{"formula": "Al1 Ga3 In4 N8", "sg": "P31m", "xc": "ML-HSE06+D3", "volume per atom [Å^3/atom]": 13}
{"formula": "Al3 Nb8 V15 W4", "sg": "P4/mmm", "xc": "ML-r2SCAN", "volume magnetization μ_0M [T]": 0.01}
{"formula": "H12 Hf1 K2 N6", "sg": "R-3", "xc": "ML-r²SCAN shifted to the HSE06 gap", "ordinary-ray index of refraction at a wavelength of 589 nm": 1.7}
{"formula": "Y3Mg2Zn", "sg": "P-3m1", "xc": "ML-r2SCAN", "remark": "probably metallic, and in good metals electrons carry most of the heat", "minimum lattice thermal conductivity [W/(m K)]": 0.65}
{"formula": "Ca2 Cl5 Rb1", "sg": "Immm", "xc": "ML-r²SCAN+rVV10 shifted to the HSE06 gap", "ν_d": 47}
{"formula": "Ca1 Pt2", "sg": "Fd-3m", "xc": "ML-r2SCAN", "N(E_F) with SOC [per eV per atom]": 0.7}
{"formula": "Cl1 Cs3 Sb1", "sg": "C2/m", "xc": "ML-r²SCAN+rVV10", "Young's modulus [GPa]": 13}
{"formula": "Ca7 O21 Sb4 Ta2", "sg": "P6/mmm", "xc": "ML-r2SCAN", "vib. free energy (50 K) [meV atom⁻¹]": 62}
{"formula": "Al2 Be4 La3", "sg": "C2/m", "xc": "ML-r2SCAN", "visible transmittance T_vis at a film thickness of 10 nm [%]": 24}
{"formula": "Ga1 Ru2 Sc4 Zn1", "sg": "R3m", "xc": "ML-r2SCAN", "lowest principal unscreened plasma frequency [eV]": 3.9}
{"formula": "P10 Si4 Sn2 Sr3 Zn2", "sg": "C2", "xc": "ML-r²SCAN+rVV10 and r²SCAN", "maximum longitudinal piezoelectric coefficient d_33* [pC/N]": 5}
{"formula": "In1 Li1 Rb2 Sb2", "sg": "Cmce", "xc": "ML-r²SCAN+rVV10", "bulk modulus [GPa]": 21}
{"formula": "La1 Ni4 Si1", "sg": "Cmmm", "xc": "ML-r2SCAN", "interband ε_2 at 1 eV": 43}
{"formula": "TbInO3", "sg": "P63cm", "xc": "ML-r2SCAN", "bulk-to-shear modulus ratio": 2.4}
{"formula": "amorphous Co₆₃N₂₉H₈ (ρ = 2.849 g/cm³)", "xc": "ML-r²SCAN+rVV10", "remark": "a learned potential made the glass", "average nearest-neighbor bond length [Å]": 2.00}
{"formula": "Mg2HgSe3", "sg": "Cc", "xc": "ML-HSE06", "refractive index (RI)": 2.3}